Compound  Space group  Case  Method  Remark  Result
Ni2Mo3O8  P6_3mc, no. 186  migration of the Ni vacancy, ion charge: 2, path: the easiest  ML-HSE06 on a learned potential's paths  -  migration energy 1.2 eV
aluminum silicon zirconium lanthanum oxide glass (Al0.56Si0.24Zr0.13La0.07O1.685)  -  -  ML-r2SCAN  a learned potential made the glass  DC dielectric constant 10
amorphous Ta45Al29Si26 oxynitride with 20% N  -  -  an ML model of a learned potential  -  mass density 5.2 g/cc
amorphous Ba78Ga12Sn7Al3 oxide  -  -  ML-r2SCAN+rVV10  a learned potential made the glass  mass density 5.5 g/cc